According to ML-r²SCAN, cubic Ba$_6$P$_3$Pd$_{19}$Rh$_5$Te$_2$ (No. 216) has an interband contribution to ε$_2$ at 1.25 eV of 23.2.